Compound  Space group  Case  Functional  Ionization potential [eV]
tetragonal NaIn3As2S2  P-4m2, #115  (100) surface  ML-r2SCAN  5.27